Read every value below as a machine-learned estimate of what the stated method would give, not as a calculation or measurement. Some random noise has been added.

The value we adopt for the ML-estimated r2SCAN segregation energy (energy change on moving the dopant from inside the semiconductor to its most stable interface site) of the Ti_i defect at the buried interface of PtGe2-covered Si(110) (remark: an idealized interface) is -2.05 eV.
Our ML-estimated r2SCAN estimate of the bulk-to-interface transfer energy (dopant energy at the best interface site minus that in the semiconductor) for one S atom in an interstitial position placed at the Al-on-SiGe(110) interface (remark: an idealized interface) is -1.78 eV.
In the ML-estimated r2SCAN description of an interstitial N atom at the interface of ScAs on Si(001) (remark: an idealized interface), the segregation energy (minimum dopant energy over interface sites minus its energy within the semiconductor) is -2.3 eV.
[ML-estimated r2SCAN] The segregation energy (final minus initial energy as the dopant leaves the semiconductor interior for the best interface site) for an extra Ag atom between lattice sites sitting between the Ca5Ge3 (relaxed from COD 1525750) film and the Si(110) surface (remark: an idealized interface) is -2.7 eV.
Next is Bi substituting for Si at the ZrGe (FeB type)/Si(111) interface (remark: an idealized interface), where ML-estimated r2SCAN puts the segregation energy (final minus initial energy as the dopant leaves the semiconductor interior for the best interface site) at -1.1 eV.
For Mg on the Si sublattice at the interface of Si(111) with an overlayer of Ga (remark: an idealized interface), the segregation energy (dopant energy at the best interface site minus that inside the semiconductor) at the ML-estimated r2SCAN level of theory is -1.5 eV.
Turning to Sb substituting for Ge in the interfacial region of Au/Ge(001) (remark: an idealized interface), the ML-estimated r2SCAN bulk-to-interface transfer energy (dopant energy at the best interface site minus that in the semiconductor) amounts to -0.8 eV.
ML-estimated r2SCAN predicts the bulk-to-interface segregation energy for one Fe atom in an interstitial position at the junction of ZrGe and Ge(001) (remark: an idealized interface) to be about -3.02 eV.
